Surrogate-model predictions

* CuAu(101) in contact with Ti2N(110): ML-estimated r²SCAN+rVV10 (remark: this method has passed no lab check, and failed one on pairs that react) reversible work per unit area to separate the interface into two free surfaces 3.1 J/m2
* Ni(111)/monoclinic MoTe2(001): ML-estimated r²SCAN+rVV10 work per unit area to separate the interface into two free surfaces 1.55 J/m2